Machine-learning estimates, not calculations

compound  theory  remark  work of separation [J/m²]
SiGe (110)/Ca3SiO (100)  surrogate r2SCAN+rVV10  -  1.61
fluorite-structured NiSi2 (111)/Al3Sc (111) interface  surrogate r2SCAN+rVV10  this method has passed no lab check, and failed one on pairs that react  2.16
Pm-3m HoHg(100) on Fm-3m NdSb(100)  surrogate r2SCAN+rVV10  -  1.75
Ni (111)/KSmS2 (0001)  surrogate r2SCAN+rVV10  this method failed a lab check: work of separation  0.36
TiH2 (101)/MoP2 (021)  surrogate r2SCAN+rVV10  -  2.46
ZnSiN2 (120)/In2Si2O7 (010)  surrogate r2SCAN+rVV10  -  1.68
Sb (0001)/t-ZrO2 (101)  surrogate r2SCAN+rVV10  this method failed a lab check: work of separation  0.37
Mn5Ge3 (10-10)/Cu (100)  surrogate r2SCAN+rVV10  -  2.43
WS2 (0001)/AlInAs2 (112) [zincblende (110)]  surrogate r2SCAN+rVV10  -  0.23
TlBiS2 (10-14)/Nd2O2Te (103)  surrogate r2SCAN+rVV10  -  0.91
P6/mmm LaZn5(0001) on I4/mmm NbGa3(001)  surrogate r2SCAN+rVV10  -  2.8
Ti2AlC (0001)/VIr3 (111)  surrogate r2SCAN+rVV10  -  5.73
BaMoO4 (101)/ScPO4 (100)  surrogate r2SCAN+rVV10  -  0.64
LiGa (110)/HfW2 (110)  surrogate r2SCAN+rVV10  -  3.17
Fm-3m TaN(100) on R-3 Mo3Te4(10-11)  surrogate r2SCAN+rVV10  -  1.47
Sr3SiO (100)/Sr3GeO (100)  surrogate r2SCAN+rVV10  -  1.61